Machine-learning estimates (not simulated directly).

We ran an ML model of a dielectric-dependent hybrid+SOC on Sr0.5Ca0.5TiO3/KTaO3 on BaTiO3(001) (remark: this method failed a lab check) and found that its hole barrier from the first layer into the second is 0.36 eV.

We ran an ML model of a dielectric-dependent hybrid+SOC on the β-AlInₓGa₁₋ₓO₃ (x = 0.25)/β-AlInₓGa₁₋ₓO₃ (x = 0.5) heterojunction (substrate: β-Al₀.₇₅Ga₁.₂₅O₃(001)) (remark: this method failed a lab check) and found that its hole barrier from the first layer into the second is -0.23 eV.

When the PbSnₓTi₁₋ₓO₃ (x = 0.5)/KNbₓSb₁₋ₓO₃ (x = 0.5) heterojunction (substrate: KTaO₃(001)) is calculated with an ML model of a dielectric-dependent hybrid+SOC (remark: this method failed a lab check), the hole barrier from the first layer into the second is 1.12 eV.

When the β-Ga₂O₃/β-Al₁.₂₅In₀.₅Ga₀.₂₅O₃ heterojunction (substrate: β-Al₀.₅Ga₁.₅O₃(001)) is calculated with an ML model of a dielectric-dependent hybrid+SOC (remark: this method failed a lab check), the hole barrier from the first layer into the second is 0.04 eV.

We ran an ML model of a dielectric-dependent hybrid+SOC on the β-(AlₓIn₁₋ₓ)₂O₃ (x = 0.75)/β-Al₀.₇₅In₀.₅Ga₀.₇₅O₃ heterojunction (substrate: β-Ga₂O₃(010)) (remark: this method failed a lab check) and found that its hole barrier from the first layer into the second is -0.27 eV.

When the AgTaO₃/BaSnO₃ heterojunction (substrate: NdGaO₃(001)) is calculated with an ML model of a dielectric-dependent hybrid+SOC (remark: this method failed a lab check), the hole barrier from the first layer into the second is 1.25 eV.

We ran an ML model of a dielectric-dependent hybrid+SOC on β-AlGaO3/β-In0.25Ga1.75O3 on β-Al0.5Ga1.5O3(001) (remark: this method failed a lab check) and found that its hole barrier from the first layer into the second is -0.16 eV.

We ran an ML model of a dielectric-dependent hybrid+SOC on the LaAlₓY₁₋ₓO₃ (x = 0.5)/Ba₀.₅Ca₀.₅Zr₀.₂₅Hf₀.₇₅O₃ heterojunction (substrate: SrZrO₃(001)) (remark: this method failed a lab check) and found that its hole barrier from the first layer into the second is 0.52 eV.

We ran an ML model of a dielectric-dependent hybrid+SOC on the SrₓPb₁₋ₓSnO₃ (x = 0.5)/K₀.₅Ag₀.₅Ta₀.₇₅Sb₀.₂₅O₃ heterojunction (substrate: BiAl₀.₂₅Sc₀.₇₅O₃(001)) (remark: this method failed a lab check) and found that its hole barrier from the first layer into the second is 0.64 eV.

We ran an ML model of a dielectric-dependent hybrid+SOC on the SrHfO₃/BaₓPb₁₋ₓSnO₃ (x = 0.5) heterojunction (substrate: GdScO₃(001)) (remark: this method failed a lab check) and found that its hole barrier from the first layer into the second is -0.44 eV.

We ran an ML model of a dielectric-dependent hybrid+SOC on the CaSnO₃/KₓAg₁₋ₓTaO₃ (x = 0.5) heterojunction (substrate: KTaO₃(001)) (remark: this method failed a lab check) and found that its hole barrier from the first layer into the second is -0.90 eV.

When the K₀.₅Ag₀.₅Ta₀.₇₅Nb₀.₂₅O₃/KNbO₃ heterojunction (substrate: Sr₀.₅Pb₀.₅Zr₀.₂₅Ti₀.₇₅O₃(001)) is calculated with an ML model of a dielectric-dependent hybrid+SOC (remark: this method failed a lab check), the hole barrier from the first layer into the second is 0.15 eV.

We ran an ML model of a dielectric-dependent hybrid+SOC on the PbSnO₃/BaSnₓTi₁₋ₓO₃ (x = 0.25) heterojunction (substrate: LaScO₃(001)) (remark: this method failed a lab check) and found that its hole barrier from the first layer into the second is 0.51 eV.

We ran an ML model of a dielectric-dependent hybrid+SOC on the CaₓPb₁₋ₓHfO₃ (x = 0.5)/SrZrₓHf₁₋ₓO₃ (x = 0.75) heterojunction (substrate: SrTiO₃(001)) (remark: this method failed a lab check) and found that its hole barrier from the first layer into the second is 1.60 eV.

We ran an ML model of a dielectric-dependent hybrid+SOC on the β-AlₓIn₁₋ₓGaO₃ (x = 0.75)/β-Al₀.₅In₀.₂₅Ga₁.₂₅O₃ heterojunction (substrate: β-Al₀.₅In₀.₂₅Ga₁.₂₅O₃(001)) (remark: this method failed a lab check) and found that its hole barrier from the first layer into the second is -0.09 eV.

We ran an ML model of a dielectric-dependent hybrid+SOC on the La₀.₅Y₀.₅Al₀.₅In₀.₅O₃/NaTaₓSb₁₋ₓO₃ (x = 0.25) heterojunction (substrate: K₀.₅Ag₀.₅Ta₀.₇₅Sb₀.₂₅O₃(001)) (remark: this method failed a lab check) and found that its hole barrier from the first layer into the second is 0.36 eV.

When the BaₓSr₁₋ₓZrO₃ (x = 0.5)/YInO₃ heterojunction (substrate: BaSnO₃(001)) is calculated with an ML model of a dielectric-dependent hybrid+SOC (remark: this method failed a lab check), the hole barrier from the first layer into the second is -0.53 eV.

When the BaTiO₃/LaScO₃ heterojunction (substrate: GdScO₃(001)) is calculated with an ML model of a dielectric-dependent hybrid+SOC (remark: this method failed a lab check), the hole barrier from the first layer into the second is 0.25 eV.

We ran an ML model of a dielectric-dependent hybrid+SOC on Ba0.5Sr0.5TiO3/YSc0.5In0.5O3 on KNb0.5Sb0.5O3(001) (remark: this method failed a lab check) and found that its hole barrier from the first layer into the second is 0.44 eV.

When the β-AlₓIn₁₋ₓGaO₃ (x = 0.75)/β-AlGaO₃ heterojunction (substrate: β-AlIn₀.₂₅Ga₀.₇₅O₃(010)) is calculated with an ML model of a dielectric-dependent hybrid+SOC (remark: this method failed a lab check), the hole barrier from the first layer into the second is 0.03 eV.

We ran an ML model of a dielectric-dependent hybrid+SOC on the SrHfₓTi₁₋ₓO₃ (x = 0.5)/SrSnO₃ heterojunction (substrate: BiGa₀.₇₅In₀.₂₅O₃(001)) (remark: this method failed a lab check) and found that its hole barrier from the first layer into the second is 0.55 eV.

When Ba0.5Sr0.5HfO3/La0.5Bi0.5In0.5Y0.5O3 on LaInO3(001) is calculated with an ML model of a dielectric-dependent hybrid+SOC (remark: this method failed a lab check), the hole barrier from the first layer into the second is -1.10 eV.

We ran an ML model of a dielectric-dependent hybrid+SOC on the LaAlₓSc₁₋ₓO₃ (x = 0.75)/PbSnO₃ heterojunction (substrate: PrScO₃(001)) (remark: this method failed a lab check) and found that its hole barrier from the first layer into the second is -0.56 eV.

We ran an ML model of a dielectric-dependent hybrid+SOC on the BaHfₓTi₁₋ₓO₃ (x = 0.5)/SrHfₓTi₁₋ₓO₃ (x = 0.25) heterojunction (substrate: Ba₀.₅Pb₀.₅Hf₀.₅Ti₀.₅O₃(001)) (remark: this method failed a lab check) and found that its hole barrier from the first layer into the second is -0.19 eV.